Output of a DFT surrogate for known or invented materials (not first-principles results)

[ML-r²SCAN+rVV10, against HSE06's band edges] thallium(I) trithiocarbonate in C2/c, antimony atom occupying a sulfur lattice site (Sb_S): deepest defect level measured from the nearest band edge = 0.94 eV
[ML-r²SCAN+rVV10] (CO2)(BF3)2 in Pm: hole DOS effective mass = 18.6 m₀